Estimates, from a fitted model

ML-estimated bandgap [electron volts]
Cs₁.₅Rb₀.₅AgBiF₆ = 3.55
Cd₀.₃₃Mg₀.₆₇O = 4.37
Er₀.₈Te₀.₂Ni₀.₉₆Sb = 0.20
Cd₀.₉₆Mg₀.₀₄Te (space group F4̄3m, #216) = 1.61
La₃.₉₉Nd₀.₀₁InSbS₉ = 2.14
Rb2HgCl4 = 3.83
Rb4FeTc2Br14 = 1.73
BiAl₂KO₅ = 3.75
cesium hafnium bromide (space group Fm3̄m, #225) = 4.22
Re₂Sr₄Ba₇Sb₄O₂₄ = 1.41
Na₂B₄Te₇ = 1.72
Co₀.₇₅Mn₀.₂₅Nb₂O₅.₈₅N₀.₁ = 2.10
NdSbAs₂O₈ (space group I4₁/amd, #141) = 3.98
Zn2WSeO7 (space group P21) = 4.37
Sn0.28Te0.09Pb0.91Se0.72 = 0.28
Ti₂BiSe₄ (space group P4/nnc, #126) = 0.12
Li2Cd3S4O12 = 4.97
Rb₀.₂₅K₀.₇₅TlO = 1.78
HfC₂N₄ = 3.48
Tb2Rb3Br9 = 4.73
Ga1.5Cu0.48Se2.52 = 1.71
Sn₂CdMgAs₄ = 0.70
CsInTe₄Pb₂O₁₃ = 3.35
GaMn₂YTe₅ = 0.76
potassium triiodide = 1.71
Ga₀.₃₅Sb₁.₆₅S₀.₁₅ = 0.54
FeSe₀.₁S₀.₉ = 0.63
Hg7S2 = 1.07
ZnAs₁.₆Sb₀.₄O₄ = 3.56
K₀.₄₈Cs₀.₅₂SnCuTe₃ = 0.54
Li₁.₉N₀.₁O₂ = 3.16
Ba₀.₅₃Pb₀.₄₇S (space group Fm3̄m, #225) = 1.97